ML-r2SCAN meta-GGA predicts that a neutral Co vacancy in CoRh5Zn4 (space group P4/mmm) (Co-rich) has a formation energy E$_{f}$ of 1.62 eV.
ML-r2SCAN meta-GGA predicts that PuZn$_{2}$ (space group Fd$\bar{3}$m, no. 227) has a bulk modulus B$_{0}$ of 71 GPa.
ML-HSE06+SOC predicts that the junction between AlGaN (Al fraction 0.375) and InAlN (In fraction 0.0625), coherently strained to (0001)-oriented Al$_{0.5}$Ga$_{0.5}$N (remark: this method failed a lab check) has a conduction band discontinuity ΔE$_{c}$ (positive if higher in In$_{0.0625}$Al$_{0.9375}$N) of 0.54 eV.
ML-HSE06+SOC gives the junction between Hg$_{0.6875}$Zn$_{0.1875}$Cd$_{0.125}$S$_{0.0625}$Te$_{0.9375}$ and ZnCdTe (Zn fraction 0.4375), coherently strained to (001)-oriented CdTe (remark: this method failed a lab check) a conduction band discontinuity ΔE$_{c}$ (positive if higher in Zn$_{0.4375}$Cd$_{0.5625}$Te) of 0.96 eV.
ML-r2SCAN+rVV10 gives PdP2 (space group C2/c) a hole effective mass of 0.44 m_0.
ML-HSE06+SOC predicts that the junction between Al$_{0.125}$Ga$_{0.875}$As$_{0.375}$Sb$_{0.625}$ and Si$_{0.0625}$Ge$_{0.875}$Sn$_{0.0625}$, coherently strained to (110)-oriented Ge (remark: this method failed a lab check) has a valence band discontinuity ΔE$_{v}$ (positive if higher in Al$_{0.125}$Ga$_{0.875}$As$_{0.375}$Sb$_{0.625}$) of 0.05 eV.
an ML model of a dielectric-dependent hybrid+SOC predicts that the junction between K$_{0.5}$Ag$_{0.5}$TaO$_{3}$ and CaHf$_{0.5}$Sn$_{0.5}$O$_{3}$, coherently strained to (001)-oriented LaScO$_{3}$ (remark: this method failed a lab check) has a conduction band discontinuity ΔE$_{c}$ (positive if higher in CaHf$_{0.5}$Sn$_{0.5}$O$_{3}$) of 2.30 eV.
ML-r2SCAN meta-GGA predicts that Ni$_{3}$Ru$_{10}$ (space group Cm, no. 8) has an estimated bandgap energy of 0.00 eV.